A fitted model's guesses for possibly hypothetical materials.

1. CaSiAs2 [#122], Si vacancy migration, ion charge: 3, path: the easiest: ML-r2SCAN on a learned potential's paths E_m 0.66 eV
2. NiMoO4 [P2/c], Ni migration by the vacancy mechanism, charge: 2, path: the easiest: ML-r2SCAN+U on a learned potential's paths E_m 1.88 eV
3. MgMoN2 [#194], Mg vacancy migration, ion charge: 2, path: the easiest: ML-r2SCAN on a learned potential's paths E_m 2.19 eV
4. Sc2CuO4 [#130], O vacancy migration, ion charge: -2, path: the easiest: ML-HSE06 on a learned potential's paths E_m 0.59 eV
5. NpMn2Si2 [#139], diffusion of interstitial Si, path: the easiest: ML-r2SCAN on a learned potential's paths E_m 0.92 eV
6. Ca2ZnAl2 [#12], Ca vacancy migration, path: the easiest: ML-r2SCAN on a learned potential's paths E_m 0.68 eV
7. Li3ThFe2 [P6/mmm], Fe migration by the interstitial mechanism, path: the easiest: ML-r2SCAN on a learned potential's paths E_m 0.64 eV
8. Ga [P3121], Ga migration by the vacancy mechanism, path: the easiest: ML-r2SCAN+rVV10 on a learned potential's paths E_m 0.20 eV
9. La3NiAlO7 [#173], Ni vacancy migration, ion charge: 2, path: the easiest: ML-r2SCAN on a learned potential's paths E_m 1.85 eV
10. Bi2SeS2 [#71], Bi vacancy migration, ion charge: 3, path: the easiest: ML-r2SCAN+rVV10 on a learned potential's paths E_m 0.79 eV
11. AsSbSe3 [#10], diffusion of interstitial Se, path: the easiest: ML-HSE06 on a learned potential's paths E_m 0.34 eV
12. RbKFe4S6 [Amm2], Rb migration by the vacancy mechanism, charge: 1, path: the easiest: ML-HSE06 on a learned potential's paths E_m 0.67 eV